Properties predicted by machine learning for known or invented materials

compound & theory & remark & estimated E$_{g}$ (Tauc) [eV] \\
\hline
amorphous niobium germanium oxide (Nb$_{0.82}$Ge$_{0.18}$O$_{2.41}$) & ML-r2SCAN with HSE06's shift & a learned potential made the glass; this method failed a lab check & 4.2 \\